Co₀.₈Ti₀.₁₇N₀.₀₃ glass by ML-r2SCAN (remark: a learned potential made the glass) => density 8.0 g/cm³
non-crystalline Fe₀.₇₂Zr₀.₂₁Ta₀.₀₇ by ML-r2SCAN (remark: a learned potential made the glass) => density 8.2 g/cm³
As₀.₅₃Si₀.₃₉Sb₀.₀₈ glass by ML-r²SCAN+rVV10 (remark: a learned potential made the glass) => density 4.2 g/cm³
Hf₀.₇Al₀.₁₇Y₀.₀₉Si₀.₀₄Ox glass by ML-r²SCAN+rVV10 (remark: a learned potential made the glass) => density 8.0 g/cm³
Zr₀.₆₆W₀.₂₆Bi₀.₀₈Ox glass by ML-r²SCAN+rVV10 (remark: a learned potential made the glass) => density 6.0 g/cm³
amorphous La62Y38 oxide by ML-r²SCAN+rVV10 (remark: a learned potential made the glass) => density 5.8 g/cm³
non-crystalline Ni₀.₅₇Ir₀.₂₅Ta₀.₁₈ by ML-r2SCAN (remark: a learned potential made the glass) => density 14.6 g/cm³
amorphous Hf51La24Sr14P11 oxide by ML-r²SCAN+rVV10 (remark: a learned potential made the glass) => density 7.0 g/cm³
Hf₀.₃₂W₀.₂₈Ga₀.₂₁Sn₀.₁₉Ox glass by ML-r²SCAN+rVV10 (remark: a learned potential made the glass) => density 6.8 g/cm³
Si₀.₅₂B₀.₃₉Zr₀.₀₉Ox glass by ML-r²SCAN+rVV10 (remark: a learned potential made the glass) => density 2.3 g/cm³
Te₀.₈₅W₀.₀₉As₀.₀₆ glass by ML-r²SCAN+rVV10 (remark: a learned potential made the glass) => density 5.8 g/cm³
amorphous Zn53In34Si13 oxide by ML-r²SCAN+rVV10 (remark: a learned potential made the glass) => density 5.6 g/cm³
amorphous Ti61Hf26Zr13 oxide by ML-r²SCAN+rVV10 (remark: a learned potential made the glass) => density 5.7 g/cm³
amorphous Fe69Nb31 oxide by ML-r²SCAN+rVV10 (remark: a learned potential made the glass) => density 4.9 g/cm³
P₀.₅₇S₀.₃₆Ti₀.₀₇ glass by ML-r²SCAN+rVV10 (remark: a learned potential made the glass) => density 2.6 g/cm³
Sn₀.₅₂Ti₀.₂₅In₀.₁₉Ga₀.₀₄Ox glass by ML-r²SCAN+rVV10 (remark: a learned potential made the glass) => density 6.0 g/cm³
non-crystalline W₀.₅₅B₀.₃₅Co₀.₁ by ML-r2SCAN (remark: a learned potential made the glass) => density 15.5 g/cm³
amorphous Si58Lu42 oxide by ML-r²SCAN+rVV10 (remark: a learned potential made the glass) => density 5.2 g/cm³
non-crystalline Zr₀.₅₈Ti₀.₄₂ by ML-r2SCAN (remark: a learned potential made the glass) => density 5.8 g/cm³
Se₀.₄₃Te₀.₃₃Ge₀.₂₄ glass by ML-r²SCAN+rVV10 (remark: a learned potential made the glass) => density 4.7 g/cm³
Zn₀.₅₇Si₀.₂₅In₀.₁₈Ox glass by ML-r²SCAN+rVV10 (remark: a learned potential made the glass) => density 4.9 g/cm³
Si₀.₈₄Zr₀.₀₈W₀.₀₈Ox glass by ML-r²SCAN+rVV10 (remark: a learned potential made the glass) => density 2.8 g/cm³
amorphous La40Hf36Sr24 oxide by ML-r²SCAN+rVV10 (remark: a learned potential made the glass) => density 6.8 g/cm³
zirconium hafnium lutetium oxynitride glass (Zr₀.₅₂Hf₀.₂₇Lu₀.₂₁O₁.₂₆₃N₀.₄₂₁) by ML-r²SCAN+rVV10 (remark: a learned potential made the glass) => density 7.5 g/cm³
Se₀.₄₅S₀.₃₂As₀.₂₃ glass by ML-r²SCAN+rVV10 (remark: a learned potential made the glass) => density 3.6 g/cm³
Te₀.₅₈As₀.₃₅Ga₀.₀₇ glass by ML-r²SCAN+rVV10 (remark: a learned potential made the glass) => density 5.4 g/cm³
Ta₀.₉₂Y₀.₀₈Ox glass by ML-r²SCAN+rVV10 (remark: a learned potential made the glass) => density 7.4 g/cm³
amorphous Hf81Si19 oxynitride with 58% N by ML-r²SCAN+rVV10 (remark: a learned potential made the glass) => density 9.0 g/cm³
Sn₀.₃₃B₀.₂₆Zn₀.₂₆Al₀.₁₅Ox glass by ML-r²SCAN+rVV10 (remark: a learned potential made the glass) => density 4.9 g/cm³
amorphous In23Te57Se20 by ML-r²SCAN+rVV10 (remark: a learned potential made the glass) => density 5.7 g/cm³
non-crystalline Fe₀.₇B₀.₂₅Si₀.₀₅ by ML-r2SCAN (remark: a learned potential made the glass) => density 7.1 g/cm³
Al₀.₆₃Si₀.₂₁B₀.₁₆Ox glass by ML-r²SCAN+rVV10 (remark: a learned potential made the glass) => density 2.7 g/cm³